Calculated results with some random noise added

## monoclinic ZrO2 in No. 14, fluorine interstitial neighboring a substitutional gallium impurity at the zirconium site
approximate HSE06 hybrid DFT results
remark: Ga_Zr–F_i(+1) can rearrange into a lower defect; a lower state of Ga_Zr–F_i(+1) may be missing
(+/0) thermodynamic transition level below the conduction band edge: 5.19 eV

## fluorite CaF2, fluorine interstitial neighboring a missing calcium atom
approximate HSE06 hybrid DFT results
remark: the host may rearrange around v_Ca(0)
Eb (positive if bound) for neutral defects: 1.44 eV

## quartz (SiO2) in No. 154, oxygen interstitial neighboring a substitutional phosphorus impurity at the silicon site
approximate HSE06 hybrid DFT results
Eb (positive if bound) for (P_Si-O_i)• formed from P_Si• + O_i×: 0.06 eV

## bixbyite In2O3 in No. 206, substitutional hafnium impurity at the indium site neighboring a substitutional hafnium impurity at the indium site
approximate HSE06 hybrid DFT results
Eb (positive if bound) for neutral defects: -0.32 eV

## 2H-AlN, substitutional calcium impurity at the aluminum site neighboring a substitutional calcium impurity at the aluminum site
approximate HSE06 hybrid DFT results
Eb (positive if bound) for neutral defects: 0.5 eV

## zinc-blende ZnSe in No. 216, migration of the phosphorus interstitial, q=-1
approximate r2SCAN meta-GGA results
energy barrier for three-dimensional migration: 0.75 eV

## rhombohedral LaAlO3 in No. 167, missing lanthanum atom neighboring a substitutional silicon impurity at the aluminum site
approximate HSE06 hybrid DFT results
Eb (positive if bound) for (Si_Al-V_La)′ formed from Si_Al• + V_La′′: 0.29 eV

## TiO2 in I41/amd, P migration by the interstitial mechanism, anatase, charge +5
approximate r2SCAN meta-GGA results
energy barrier for three-dimensional migration: 2.2 eV

## diamond (C), sulfur substitutional neighboring an oxygen substitutional
approximate HSE06 hybrid DFT results
remark: O_C–S_C(0) has rearranged away from the named sites
Eb (positive if bound) for neutral defects: 6.15 eV

## baddeleyite-type HfO2, nitrogen interstitial neighboring a substitutional fluorine impurity at the oxygen site
approximate HSE06 hybrid DFT results
remark: F_O–N_i can rearrange into a lower defect
(4+/3+) thermodynamic transition level above the valence band edge: 1 eV

## romarchite (SnO), substitutional potassium impurity at the tin site neighboring a substitutional fluorine impurity at the oxygen site
approximate HSE06 hybrid DFT results
Eb (positive if bound) for neutral defects: 0.61 eV

## HfZrO4 in Pc, La on Hf's site next to Sc on Hf's site, an ordered alloy
approximate HSE06 hybrid DFT results
Eb (positive if bound) for Fermi energy at mid-gap: -0.02 eV

## diamond cubic Si in No. 227, antimony substitutional neighboring a gold substitutional
approximate HSE06 hybrid DFT results
Eb (positive if bound) for (Au_Si-Sb_Si)′ formed from Au_Si′ + Sb_Si• + e⁻: 1.51 eV

## rutile GeO2 in P42/mnm, Al on Ge's site next to a vacancy of O
approximate HSE06 hybrid DFT results
Eb (positive if bound) for Fermi energy at the valence band edge: 0.63 eV

## zinc-blende AlAs in F-43m, O on As's site next to a vacancy of Al
approximate HSE06 hybrid DFT results
(0/-) thermodynamic transition level above the valence band edge: 1.36 eV

## YOF in R-3m, La migration by the vacancy mechanism, rhombohedral, on Y's site, paired with a vacancy of Y, charge -3
approximate r2SCAN meta-GGA results
(0 0 1) in-plane migration barrier: 3.1 eV

## wurtzite GaN in P63mc, C on N's site next to Mg on Ga's site
approximate HSE06 hybrid DFT results
remark: the host may rearrange around C_N(+3)
Eb (positive if bound) for (C_N-Mg_Ga)•• formed from C_N••• + Mg_Ga′: 1.8 eV

## zinc-blende GaSb in No. 216, migration of the beryllium interstitial, q=+2
approximate HSE06 hybrid DFT results
remark: r2SCAN's barrier changed by +0.40 eV from the smaller supercell to the larger, so it may not be converged in the cell's size
energy barrier for three-dimensional migration: 0.56 eV

## monoclinic Ga2O3, oxygen interstitial neighboring a substitutional aluminum impurity at the gallium site
approximate HSE06 hybrid DFT results
Eb (positive if bound) for (Al_Ga-O_i)× formed from Al_Ga× + O_i×: 0.39 eV

## Cu2O in No. 224, hydrogen interstitial neighboring a missing oxygen atom
approximate HSE06 hybrid DFT results
remark: the atom fills the vacancy
Eb (positive if bound) for (V_O-H_i)• formed from V_O× + H_i•: 0.88 eV

## ordered crystalline InGaZnO4 in No. 10, migration of the sodium interstitial, q=+1
approximate r2SCAN meta-GGA results
migration energy barrier along the [0 1 0] direction: 0.77 eV

## tetragonal SrTiO3 in No. 140, substitutional magnesium impurity at the titanium site neighboring a substitutional aluminum impurity at the titanium site
approximate HSE06 hybrid DFT results
remark: sensitive to the host's soft mode; the perfect host can distort, which the reference lacks
Eb (positive if bound) for (Al_Ti-Mg_Ti)′′′ formed from Al_Ti′ + Mg_Ti′′: -0.03 eV

## zinc-blende GaP, missing phosphorus atom neighboring a substitutional sulfur impurity at the phosphorus site
approximate HSE06 hybrid DFT results
remark: the host may rearrange around S_P–v_P(0); S_P–v_P(-1) can rearrange into a lower defect; the host may rearrange around S_P–v_P(-1); S_P–v_P can rearrange into a lower defect
(0/-) thermodynamic transition level above the valence band edge: 1.4 eV

## zinc-blende ZnTe in No. 216, migration of the copper interstitial, q=+1
approximate r2SCAN meta-GGA results
energy barrier for three-dimensional migration: 0.51 eV